Machine-learning estimates, not calculations

Crystal	Symmetry	Case	Theory	Remark	Result
θ-Al2O3	C2/m, No. 12	nearest-neighbor N_i–Sr_Al pair	ML-estimated HSE06	shallow levels aren't counted	transition level above valence band (-1/-2) 3.77 eV
ZnSe	-	migration of the Al interstitial, neutral	surrogate r2SCAN	-	migration barrier 1.01 eV
monoclinic HfO2	P21/c	Na on Hf's site next to interstitial Mn	estimated HSE06	-	binding energy (positive if they attract) (Na_Hf(-3) + Mn_i(+3) → Na_Hf–Mn_i(0)) 3.37 eV
ordered Hf0.5Zr0.5O2	Pc, No. 7	nearest-neighbor H_i–Mg_Zr pair, alloy with ordered site occupancy	ML-predicted HSE06	shallow levels aren't counted	transition level below conduction band (+2/+1) 5.09 eV
AlN	-	nearest-neighbor Re_Al–Fe_Al pair	surrogate HSE06	-	binding energy (positive if they attract) (Fe_Al(-1) + Re_Al(0) → Fe_Al–Re_Al(-1)) 0.53 eV
4H-SiC	-	nearest-neighbor Zn_C–Ga_C pair	estimated HSE06	shallow levels aren't counted	transition level above valence band (-1/-2) 1.99 eV
monoclinic ZrO2	-	nearest-neighbor Na_i–Sr_Zr pair	surrogate HSE06	-	binding energy (positive if they attract) (Sr_Zr(0) + Na_i(+1) → Sr_Zr–Na_i(+1)) 0.36 eV
ZnO	-	migration of the As interstitial, +1 charge state	ML-predicted r2SCAN	-	migration barrier 0.81 eV
alpha-quartz SiO2	P3_221, No. 154	nearest-neighbor K_i–Cu_Si pair	surrogate HSE06	shallow levels aren't counted	transition level above valence band (-1/-2) 4.59 eV
wurtzite GaN	P63mc	S on N's site next to interstitial Ni	ML-predicted HSE06	shallow levels aren't counted	transition level above valence band (+2/+1) 1.21 eV
beta-Ga2O3	-	nearest-neighbor W_Ga–In_Ga pair	ML-HSE06	-	binding energy (positive if they attract) (In_Ga(0) + W_Ga(+2) → In_Ga–W_Ga(+2)) -0.03 eV
antiferrodistortive SrTiO3	-	nearest-neighbor Re_Sr–Ni_Ti pair	estimated HSE06	-	binding energy (positive if they attract) (Ni_Ti(0) + Re_Sr(+4) → Ni_Ti–Re_Sr(+4)) 0.18 eV